Estimated by a model fitted to DFT

We ran estimated HSE06 hybrid DFT on a defect pair of substitutional C and the vanadium interstitial in diamond cubic Si (Fd-3m) and found that its pair binding energy ((C_Si-vanadium_i)•• from C_Si× + vanadium_i••, isolated defects minus complex) is -0.03 eV.